Estimates for ideal, clean interfaces

{"formula": "perovskite praseodymium scandate (100)/cubic osmium monosilicide (100) interface", "xc": "estimated r²SCAN+rVV10", "W_sep [J/m^2]": 2.14}
{"formula": "cubic vanadium nitride (100)/monoclinic Ag₂SiS₃(001) interface", "xc": "estimated r²SCAN+rVV10", "remark": "this method failed a lab check: work of separation", "W_sep [J/m^2]": 0.62}
{"formula": "monoclinic strontium metasilicate (111̄)/monoclinic lead sesquioxide (102̄) interface", "xc": "estimated r²SCAN+rVV10", "W_sep [J/m^2]": 0.73}
{"formula": "monoclinic Sr₂Ru₃O₁₀(101̄)/rhombohedral lithium cobalt oxide (101̄4) interface", "xc": "estimated r²SCAN+rVV10", "remark": "this method failed a lab check: work of separation", "W_sep [J/m^2]": 1.77}
{"formula": "hexagonal Zr₃Al₃C₅(0001)/cubic MgAg(110) interface", "xc": "estimated r²SCAN+rVV10", "W_sep [J/m^2]": 2.08}
{"formula": "tetragonal CoPt(001)/tetragonal Mn₂Au(001) interface", "xc": "estimated r²SCAN+rVV10", "W_sep [J/m^2]": 4.38}
{"formula": "fcc palladium(110)/orthorhombic Pd₂B(101) interface", "xc": "estimated r²SCAN+rVV10", "W_sep [J/m^2]": 3.98}
{"formula": "tetragonal TaMoN(001)/rock-salt potassium hydride (100) interface", "xc": "estimated r²SCAN+rVV10", "remark": "this method failed a lab check: work of separation", "W_sep [J/m^2]": 0.79}
{"formula": "fluorite-type nickel disilicide (111)/rhombohedral antimony(011̄5) interface", "xc": "estimated r²SCAN+rVV10", "W_sep [J/m^2]": 0.77}
{"formula": "cubic rhodium silicide (110)/tetragonal dimolybdenum boride (101) interface", "xc": "estimated r²SCAN+rVV10", "W_sep [J/m^2]": 4.57}
{"formula": "AlB2-type ThNi₂(101̄1)/hexagonal dihafnium sulfide (0001) interface", "xc": "estimated r²SCAN+rVV10", "W_sep [J/m^2]": 3.58}
{"formula": "orthorhombic dicalcium silicide (001)/orthorhombic germanium selenide (100) interface", "xc": "estimated r²SCAN+rVV10", "W_sep [J/m^2]": 1.2}
{"formula": "P-31m Ta2N(11-2-1) on P6/mmm TaB2(0001)", "xc": "estimated r²SCAN+rVV10", "W_sep [J/m^2]": 5.07}
{"formula": "cubic zirconium dodecaboride (100)/tetragonal Hf₅Te₄(100) interface", "xc": "estimated r²SCAN+rVV10", "W_sep [J/m^2]": 1.39}
{"formula": "trigonal hafnium diselenide (0001)/tetragonal thallium indium diselenide (110) interface", "xc": "estimated r²SCAN+rVV10", "W_sep [J/m^2]": 0.24}
{"formula": "1T-PtTe₂(0001)/fcc platinum(111) interface", "xc": "estimated r²SCAN+rVV10", "W_sep [J/m^2]": 2.03}